Machine-learning estimates for possibly hypothetical materials:

Calculations on a dilute Zr impurity in fcc Au with ML-r²SCAN yield a heat of solution ΔH_sol from the pure element of -1.84 eV.